These calculated values have been blurred a little, so none is exact

1. monoclinic HfO2 (P21/c), Mg on Hf's site next to Zr on Hf's site: approximate DFT-HSE06 (remark: the host may rearrange around Mg_Hf–Zr_Hf(+1); a lower state of Mg_Hf–Zr_Hf(+1) may be missing; the host may rearrange around Mg_Hf(+1)) pair binding energy (Mg_Hf⁺ + Zr_Hf⁰ → (Mg_Hf-Zr_Hf)⁺, isolated defects minus complex) 0.19 eV